Machine-learning estimates, not calculations

Q: What does estimated r2SCAN+rVV10 give for the Cu6Sn5 (001)/ZrTe (10-11) interface?
A: The interfacial work of separation is 1.94 J m⁻².

Task: estimate the estimated r2SCAN+rVV10 result for the YTaO4 (010)/BAs (110) interface.
Answer: interfacial work of separation 0.94 J m⁻²